Estimated by a model fitted to DFT

film of vanadium(111) on Ho2O2Se(0001) | estimated r2SCAN+rVV10 (remark: this method failed a lab check: work of separation) | ideal work of separation 2.28 J/m^2